Properties predicted by machine learning for possibly hypothetical materials (not simulated directly):

[ML-r2SCAN meta-GGA] Sc2HfNiFe2Zn3 (space group Amm2): ρ·λ = 16.7 ×10⁻¹⁶ Ω m²
[ML-r2SCAN meta-GGA] Ba4PdPt3Si4 (space group No. 187): ρ·λ = 17.6 ×10⁻¹⁶ Ω m²
[ML-r2SCAN meta-GGA] MnTePd2Rh2S4 (space group C2/c): ρ·λ = 51.3 ×10⁻¹⁶ Ω m²
[ML-r2SCAN meta-GGA] N8Pd2Pt (space group Immm): ρ·λ = 33.2 ×10⁻¹⁶ Ω m²
[ML-r2SCAN meta-GGA] La2In3Sb2 (space group No. 63): ρ·λ = 31.5 ×10⁻¹⁶ Ω m²
[ML-r2SCAN meta-GGA] Ca2InPt2 (space group No. 12): ρ·λ = 23.4 ×10⁻¹⁶ Ω m²
[ML-r2SCAN meta-GGA] Hf15RuSi16 (space group No. 12): ρ·λ = 31.4 ×10⁻¹⁶ Ω m²
[ML-r2SCAN meta-GGA] Mg2Pd4Cu3 (space group No. 12): ρ·λ = 12.4 ×10⁻¹⁶ Ω m²
[ML-r2SCAN meta-GGA] Cu7Ir2Bi2 (space group No. 74): ρ·λ = 16.6 ×10⁻¹⁶ Ω m²
[ML-r2SCAN meta-GGA] Ag5Au4Al (space group No. 2): ρ·λ = 11.4 ×10⁻¹⁶ Ω m²
[ML-r2SCAN meta-GGA] Mg2Pt9Sn (space group No. 123): ρ·λ = 10.9 ×10⁻¹⁶ Ω m²
[ML-r2SCAN meta-GGA] Y2CuZn3Mg4 (space group No. 115): ρ·λ = 11.4 ×10⁻¹⁶ Ω m²
[ML-r2SCAN meta-GGA] LaSiIn3 (space group No. 63): ρ·λ = 21.9 ×10⁻¹⁶ Ω m²
[ML-r2SCAN meta-GGA] ordered V8Si0.25Ge1.75Rh (space group No. 87): ρ·λ = 19.6 ×10⁻¹⁶ Ω m²
[ML-r2SCAN meta-GGA] Zn3Cu2Ni7Bi12Mo2 (space group P-43m): ρ·λ = 27.5 ×10⁻¹⁶ Ω m²
[ML-r2SCAN+rVV10] Ba4BiSe2 (space group No. 63): ρ·λ = 642 ×10⁻¹⁶ Ω m²
[ML-r2SCAN meta-GGA] PdTa2Mn3 (space group No. 123): ρ·λ = 18.3 ×10⁻¹⁶ Ω m²
[ML-r2SCAN meta-GGA] Rh2MoSc (space group P21/c): ρ·λ = 14.8 ×10⁻¹⁶ Ω m²
[ML-r2SCAN meta-GGA] Th3As5S (space group No. 12): ρ·λ = 32.4 ×10⁻¹⁶ Ω m²
[ML-r2SCAN+rVV10] ordered Ba2Al0.5Ga0.5N (space group No. 2): ρ·λ = 59.3 ×10⁻¹⁶ Ω m²
[ML-r2SCAN meta-GGA] AlGaCo28RuRh (space group No. 38): ρ·λ = 11.9 ×10⁻¹⁶ Ω m²
[ML-r2SCAN meta-GGA] Fe2Co2Ag (space group No. 73): ρ·λ = 9.8 ×10⁻¹⁶ Ω m²
[ML-r2SCAN meta-GGA] LaZrHfIr2 (space group No. 119): ρ·λ = 16.6 ×10⁻¹⁶ Ω m²
[ML-r2SCAN meta-GGA] NaAu2Al2 (space group No. 129): ρ·λ = 13.3 ×10⁻¹⁶ Ω m²